This document contains no calculations or measurements, only machine-learned estimates of what each named method would give. Some random noise has been added.

Q: What is the surrogate HSE06 pair binding energy (positive means attraction) for neutral defects for C on Ga's site next to Pt on Ga's site in zinc-blende GaP (F-43m)? A: about 0.75 eV.
In this work, the relaxed work of separation (cost per unit area of detaching the film, with the impurity on the more favourable face) for the Rh (111)/Li3PO4 (110) boundary decorated with 0.25 ML of B (remark: not checked against measurements) at the surrogate r²SCAN level is 0.6 J m-2.
In surrogate r²SCAN, the segregation energy per dopant atom associated with substitutional S at the Si (111) face beneath a layer of Er (hcp) (remark: an idealized interface) is about -2.4 eV.
Next is diamond-cubic Ge (Fd-3m) containing one Mo atom in an interstitial position attached to the dopant-decorated vacancy S4V, where surrogate HSE06 puts the neutral-interstitial binding energy at about 1.76 eV.
Surrogate HSE06 pairing energy for neutral defects (isolated defects minus complex) for a pair made of Sn incorporated on the Si sublattice and Au at an interstitial site in zincblende Si0.5Ge0.5 (modeled as an ordered alloy): about 0.3 eV.
For interstitial Au next to interstitial Fe in rutile GeO2 (P42/mnm), the E_bind (neutral defects, isolated defects minus complex) expected from surrogate HSE06 is about 1.3 eV.
This section concerns Ba on Si's site next to S on Si's site in diamond cubic Si (Fd-3m), whose association energy (positive = bound) for neutral pair from neutral constituents in surrogate HSE06 is about 2.9 eV.
For a layer of TiN (001) on a substrate of rock salt-structured TaN (110) with O at a coverage of 0.08 ML sandwiched between them (remark: this method has passed no lab check, and failed one on pairs that react), surrogate r2SCAN+rVV10 gives the relaxed work of adhesion as 2.0 J m-2.
The table lists the surrogate HSE06 binding energy of the complex (neutral pair from neutral constituents, positive if bound) for a substitutional Cr impurity next to a substitutional Mo impurity in Si-I as about 1.7 eV.
With surrogate HSE06, the pair binding energy for neutral defects (positive means attraction) for a Li interstitial defect adjacent to a F interstitial defect (Li(i)–F(i)) in zincblende SiGe (F-43m, long-range-ordered alloy) is about 1.0 eV.
System: an interstitial Nb atom at the junction of amorphous Lu0.8Ti0.2O1.6 and Si (001) (remark: an idealized interface; a learned potential made the glass); functional: surrogate r²SCAN; interface segregation energy: about 0.0 eV.
